compound & space group & theory & formation energy [eV per atom] \\
\hline
Al2 Ba2 N4 Sr1 & Pnn2 & ML-r2SCAN & -1.1 \\